These calculated values have been blurred a little, so none is exact.

Result for the interface of Si0.5Ge0.5 on Ge(001) (remark: the alloy is an ordered stand-in), approximate r2SCAN level, conduction-band edge of Si0.5Ge0.5 above that of Ge: about -0.07 eV.
The conduction-band edge of Al0.25Ga0.75As above that of GaAs that approximate HSE06 assigns to the interface between Al0.25Ga0.75As and the GaAs(001) substrate is 0.37 eV.
We report the approximate HSE06 conduction-band edge of Ge above that of Si for the Ge/Si(111) interface as 0.37 eV.
Going by approximate r2SCAN, the conduction-band edge of GaAs above that of Ge for the heterojunction formed by GaAs on (001)-oriented Ge should be about -0.05 eV.
Applied to the interface between In0.5Al0.5P and the In0.5Ga0.5P(001) substrate, approximate HSE06 gives the conduction-band edge of In0.5Al0.5P above that of In0.5Ga0.5P as about 0.19 eV.
Approximate r2SCAN puts the conduction-band edge of Si0.5Ge0.5 above that of Si for the heterojunction formed by Si0.5Ge0.5 on (111)-oriented Si (remark: the alloy is an ordered stand-in) at about 0.2 eV.
For the conduction-band edge of Al0.25Ga0.75N above that of GaN for the interface of Al0.25Ga0.75N on GaN(0001), the approximate r2SCAN value is 0.39 eV.
